Surrogate-model predictions

Within ML-predicted r2SCAN, vanadium migration by the interstitial mechanism in ZrSiO4 (I41/amd) (zircon-type, charge +5) is found to have a migration barrier of 0.97 eV.
The Ga_O substitutional defect and F on the O sublattice side by side in wurtzite ZnO was studied in surrogate HSE06 (remark: shallow levels aren't counted), where its energy of the +2/0 transition below the conduction band bottom equals 1.16 eV.
Sr on the Zr site next to a Ta_Zr substitution in HfZrO4 (Pc) (an ordered alloy) was studied in ML-predicted HSE06, where its energy lowering upon pairing, Sr_Zr(-2) + Ta_Zr(-1) → Sr_Zr–Ta_Zr(-3) equals -0.12 eV.
Within ML-HSE06, the Hf vacancy and the O interstitial on neighbouring sites in monoclinic HfO2 is found to have a binding energy (positive if they attract) (v_Hf(-4) + O_i(-2) → v_Hf–O_i(-6)) of -0.61 eV.
Ag on Zn's site next to interstitial Ni in cubic ZnS was studied in ML-estimated HSE06 (remark: shallow levels aren't counted), where its transition level above valence band (0/-1) equals 1.92 eV.
Within ML-estimated HSE06, substitutional Y on the Sn sublattice beside substitutional N on the O sublattice in rutile SnO2 (remark: shallow levels aren't counted) is found to have a +1/-1 charge-state transition energy above the VBM of 1.44 eV.
Within ML-predicted HSE06, an extra, interstitial Cl atom beside O replacing a N atom in wurtzite GaN (remark: shallow levels aren't counted) is found to have a ε(+1/0) referenced to the valence band edge of 1.68 eV.
Within ML-predicted r2SCAN, Y migration by the interstitial mechanism in Si3N4 (P63/m) (β-phase, charge +3) is found to have a migration barrier of 0.32 eV.